Compound & Space group & Method & Bulk modulus B$_{0}$ [GPa] \\
\hline
LaThCo$_{4}$ & Pmmm, #47 & ML-r2SCAN & 94 \\